Approximate values: calculated results with some random noise added.

This section concerns substitutional boron neighboring substitutional silicon in diamond-cubic Ge, whose binding energy (positive if they attract) (between neutral defects) in approximate HSE is about 0.0 eV.
The short answer is that the approximate HSE binding energy (positive if they attract) (v_C(-1) + v_C(0) → v_C–v_C(-1)) for the divacancy in diamond (C) is about 3.74 eV.
What does approximate r²SCAN give for the upper bound on the migration barrier (in all three dimensions) of Sn migration by the interstitial mechanism in La2O3 (P-3m1, hexagonal, charge +4)? 2.83 eV.
At the approximate r2SCAN+rVV10 with HSE06 band edges level, the hole barrier from the lower sheet into the upper for MoSeTe on WSeS (remark: this method failed a lab check: barrier for holes) is about -1.33 eV.
Going by approximate HSE, the metastable transition level above valence band (+2/+1) for selenium incorporated on the arsenic sublattice neighboring silicon incorporated on the gallium sublattice in zinc-blende AsGa (F-43m) should be 0.95 eV.
With approximate r2SCAN+rVV10, the work of separation for the Re (0001)/ZnO (11−20) (wurtzite structure) interface (remark: the interface didn't stay intact; this method failed a lab check: a work of adhesion's change between two substrates) is about 1.83 J/m².
